BaSnO$_{3}$/SrZrO$_{3}$ heterostructure grown on NdScO$_{3}$(001) by an ML model of a dielectric-dependent hybrid+SOC (remark: this method failed a lab check) => hole barrier from BaSnO$_{3}$ into SrZrO$_{3}$ -0.15 eV